formula & space group & functional & total (electronic + ionic) dielectric constant \\
\hline
Li3YGa2O6 & P-31m & ML-PBE0 & 19.0 \\
KPTeO6 & P312 & ML-DFT-HSE06 & 6.9 \\
Ca7TiAs2O11 & P1 & ML-r2SCAN+U and HSE06 & 15.4 \\
NiSiTeO6 & Pmn21 & ML-r2SCAN+U and HSE06 & 9.7 \\
KNaLi4Pa2S8 & P-1 & ML-DFT-r2SCAN & 14.3 \\
Mg16Zn3TeSe3S15 & P21/c & ML-DFT-r2SCAN & 11.9 \\
Zr3Sn3TeO12 & P21/m & ML-DFT-r2SCAN & 26.2 \\
NaAg3Hf2O6 & P6322 & ML-DFT-r2SCAN & 12.1 \\
NaVGe2Te6 & C2/c & ML-r2SCAN+U and HSE06 & 15.8 \\
MgSnAsSb & Cc & ML-r2SCANh & 13.0 \\
ZrBe3P2W6O28 & P-1 & ML-DFT-r2SCAN & 13.0 \\
NbOI3 & P42/mnm & ML-r2SCAN+U+rVV10 and HSE06 & 12.4 \\
TlSbH2Cl8 & P-1 & ML-r2SCAN and r2SCAN+rVV10 & 7.5 \\
CsSmSiS4 & P-3 & ML-r2SCAN and r2SCAN+rVV10 & 8.9 \\
Rb3Si2Te3Se3 & P42/nmc & ML-r2SCAN and r2SCAN+rVV10 & 7.4 \\
RbPbLaF6 & I4mm & ML-PBE0 & 13.4 \\
RbAgI2 & Cmcm & ML-r2SCAN and r2SCAN+rVV10 & 7.4 \\
BaLiYO3 & C2/c & ML-DFT-r2SCAN & 18.6 \\
Cs4Sn2Sb2Te9O2 & R3m & ML-r2SCAN and r2SCAN+rVV10 & 12.7 \\
Sc2Si2O7 & Pnma & ML-DFT-r2SCAN & 10.6 \\
LuScAl2O6 & Ibca & ML-r2SCANh & 12.5 \\
Ba3CuPdO6 & C2/c & ML-r2SCAN and HSE06 & 13.2 \\
Te3P2S2 & F222 & ML-r2SCAN and r2SCAN+rVV10 & 10.9 \\
Ba9As2Se6 & C2/m & ML-DFT-HSE06 & 16.0 \\
InGa2Te3 & C2/m & ML-r2SCAN and r2SCAN+rVV10 & 10.8 \\
Na2Mo2O7 & Cmc21 & ML-DFT-r2SCAN & 29.9 \\
MgVO3 & Pnma & ML-r2SCAN+U and HSE06 & 49.3 \\
Rb4Bi2O5 & Cm & ML-DFT-r2SCAN & 8.3 \\
ordered GeTe3Se0.5S0.5Pb3 & R3m & ML-r2SCAN and r2SCAN+rVV10 & 136 \\
KHfFeO4 & R-3m & ML-DFT-r2SCAN & 14.1 \\
Cs2PO3F & Pnma & ML-DFT-r2SCAN & 6.7 \\
Rb3LiNb3AgO10 & P212121 & ML-DFT-r2SCAN & 17.3 \\